Values estimated by a neural network for known or invented materials:

YAu2In (Fm-3m) by ML-r2SCAN meta-GGA -> ε″ (interband, 2 eV) 10.0
TiS3(101) with an AlInN2(010) [wurtzite (10-10)] overlayer by ML-r2SCAN+rVV10 -> interface dipole -0.60 eV